# Estimates from a network trained on simulations

Within ML-r²SCAN+U, Sc2WO6 in P312 is found to have a formation enthalpy of -3.18 eV per atom.

Al_Si in rhombohedral MgSiO3 in No. 148 (in the growth environment that most promotes this defect) was studied in ML-r²SCAN with HSE06 band edges (remark: further charges may be stable), where its E_form (EF at midgap) equals -0.93 eV.